Estimated by a model fitted to DFT

Formula	Functional	Remark	Work of separation [J/m²]
P-4m2 AlInP2(100) [zincblende (110)] on P-6m2 InSe(0001)	estimated r2SCAN+rVV10	-	0.21
D03 LaMg₃ (111)/hexagonal Pt₂B (0001)	estimated r2SCAN+rVV10	-	3.4
tetragonal V₈N (100)/cubic SrS (100)	estimated r2SCAN+rVV10	this method failed a lab check: work of separation	1.4
L12 VIr₃ (110)/tetragonal CdZnTe₂ (100) [zincblende (110)]	estimated r2SCAN+rVV10	this method failed a lab check: work of separation	2.03
bcc Ta (111)/tetragonal BaTiO₃ (110)	estimated r2SCAN+rVV10	this method failed a lab check: work of separation	2.32
hexagonal NbB₂ (0001)/γ′-Cu₃Al (021)	estimated r2SCAN+rVV10	-	4.03
Ca (111)/corundum-type Ga₂O₃ (112̄0)	estimated r2SCAN+rVV10	this method failed a lab check: a work of adhesion's change between two substrates	3
Ba (110)/N-terminated ε-TaN-type TaN (112̄1)	estimated r2SCAN+rVV10	this method has passed no lab check, and failed one on pairs that react	2.26
CuZn (110)/YPO₄ (100)	estimated r2SCAN+rVV10	this method failed a lab check: a work of adhesion's change between two substrates	0.63
tetragonal CaMoO₄ (001)/α-CdP₂ (010)	estimated r2SCAN+rVV10	-	0.43
orthorhombic PtO₂ (100)/cubic ScF₃ (110)	estimated r2SCAN+rVV10	-	1.78
hexagonal FeSn (101̄0)/tetragonal CuGaSe₂ (101)	estimated r2SCAN+rVV10	this method failed a lab check: work of separation	1.15